Approximate values from a learned model (not simulated directly):

Calculations on orthorhombic Zr3MoFe [Cmcm, no. 63] with ML-r²SCAN yield an estimated band gap of 0.00 eV.